Estimates, from a fitted model

Columns: ML-estimated bulk modulus [GPa]; ML-estimated Debye temperature θ_D [K]; ML-estimated linear thermal expansion coefficient [10⁻⁶/K]; ML-estimated Young's modulus [gigapascals]
rhombohedral Pr0.02Nd0.98OF (R-3m, no. 166), 127 390 12.6 161
Mo5PbB2, 229 390 7.8 286
MnSbSe3, 33.9 180 14.3 41.6
Mn4Si2O7(OH)2, 99 500 9.0 110
orthorhombic Fe(BiSe2)2 (Pnma, no. 62), 35.4 160 13.9 38.9
Ge3Pd5, 154 260 15.4 115
BaIn2Te4, 21.6 150 16.2 33.8
Pm-3m Zr0.48Sc0.52F3.3, 58 420 -2.9 104